Rough figures, taken from calculations and perturbed at random.

What does approximate HSE06 + SOC give for the segregation energy E_seg from the bulk of Al for Si in plane 1 (site 3, with 1 Ti and 3 Si as neighbours) at a contact of amorphous Ti0.33Si0.67 on Si, sample 4? about -1.46 eV.
We consider silicon contacted by amorphous Ti0.50Si0.50 (sample 7) with Sb in place of Si at site 3 of plane 4 (4 neighboring Si atoms), for which the approximate r²SCAN (VASP, relaxed, k points: 4, spin orbit: False) segregation energy E_seg from the bulk is about -0.45 eV.
The short answer is that the approximate HSE06 + SOC segregation energy E_seg from the bulk for the amorphous Ti0.50(Si,Ge)0.50 contact to Si0.5Ge0.5 with B substituted for Ge at film site 24 (neighbours: 7 Ti, wide sample 6) is 0.30 eV.
When the Sb-for-Si substitution in layer 2 of a-Mo0.33Si0.67/Si interface sample 1 (site 3, NN: 1 Mo + 4 Si) is treated with approximate HSE06 + SOC, the segregation energy E_seg from the bulk is -0.99 eV.
We report the approximate HSE06 + SOC segregation energy E_seg from the bulk for sulfur substituted for silicon at site 7 (next to 4 Ti and 3 Si) in atomic layer 1 of wide sample 1 of an amorphous Ti0.50Si0.50 contact on silicon as -1.70 eV.
